Estimated by a model fitted to DFT

monoclinic HfO2 [P21/c], nearest-neighbor pair of a sulfur atom occupying an oxygen site and rhenium at a hafnium site
functional: estimated HSE06
binding energy of the pair in charge state +1: 0.6 eV

SiC [F-43m], +1 state of F on interstitial sites, 3C
functional: ML-r2SCAN
rate-limiting migration barrier: 2.24 eV

β-Ga2O3 [C2/m], 1NN complex of the N-on-O substitution with La at a site normally held by Ga
functional: ML-HSE06
binding energy when E_F lies at mid-gap: -0.35 eV

zinc-blende GaAs, Cu_Ga-Nb_Ga pair
functional: ML-HSE06
remark: shallow levels aren't counted
transition level for +1/0 relative to the VBM: 0.11 eV